Values estimated by a neural network:

| crystal | space group | functional | frequency of the highest polar LO mode [cm⁻¹] |
|---|---|---|---|
| CsAmSiS4 | P212121 | ML-r2SCAN and r2SCAN+rVV10 | 570 |
| La2Cu6MoO7 | Fdd2 | ML-r2SCAN+U and HSE06 | 738 |
| Cu₃IrO₄ | P2/m | ML-r2SCAN+U and HSE06 | 718 |
| lithium zinc germanate | Pmn2₁ | ML-r2SCAN | 806 |
| Ca₃GaP₃ | Pnma | ML-r2SCAN | 357 |
| MgSe | F-43m | ML-r2SCAN and r2SCAN+rVV10 | 339 |
| CdRhO(BO₃) | Pnma | ML-r2SCAN | 1340 |
| NaHoSiS₄ | P2₁2₁2₁ | ML-r2SCAN+rVV10 and r2SCAN | 599 |
| zinc orthotitanate | Cmmm | ML-r2SCAN | 754 |
| Ba9Ra4Sr3O16 | R-3m | ML-r2SCAN | 427 |
| BiCaO₂Cl | P2₁/m | ML-r2SCAN+rVV10 and r2SCAN | 626 |
| Fr₄HSe₄O₈F₃ | Pnma | ML-r2SCAN | 2264 |